{"formula": "InAlN2", "sg": "Pmc21", "case": "Al vacancy", "xc": "ML-r²SCAN with HSE06 band edges", "remark": "further charges may be stable", "transition level ε(0/+1) measured from the VBM [eV]": 1.6}
{"formula": "Au(001) on AlN(11−20) (wurtzite structure)", "xc": "ML-r²SCAN+rVV10 with HSE06 band edges", "n-SBH [eV]": 3.3}